Machine-learning estimates, not calculations

Compound	Theory	Remark	Work of separation [J/m²]
BeO(10-10) on a monoclinic BiVO4(11-1) substrate	ML-r2SCAN+rVV10	-	0.75
NbTe4(100) on a Rb2O(110) substrate	ML-r2SCAN+rVV10	this method failed a lab check: work of separation	0.68
I4/mmm In(101) on Imma MgB7(001)	ML-r2SCAN+rVV10	this method failed a lab check: work of separation	1.84
TiSe2(0001) on a CoGe2(110) substrate	ML-r2SCAN+rVV10	-	1.04